These calculated values have been blurred a little, so none is exact.

For the N_As-C_As associate in zinc-blende GaAs (F-43m, no. 216), the association energy (energy cost of separating the pair) for neutral pair from neutral constituents expected from approximate HSE is -0.16 eV.
Here the association energy (energy cost of separating the pair) for neutral pair from neutral constituents for the La_Hf-F_O associate in ferroelectric orthorhombic HfO2 is given by approximate HSE as about 4.95 eV.
As for the Zn_In-F_O associate in cubic In2O3, the association energy (energy cost of separating the pair) for neutral pair from neutral constituents with approximate HSE comes out at about 2.94 eV.
The short answer is that the approximate HSE association energy (energy cost of separating the pair) for neutral pair from neutral constituents for the Sn_Si-Se_Si associate in c-Si is about 0.19 eV.
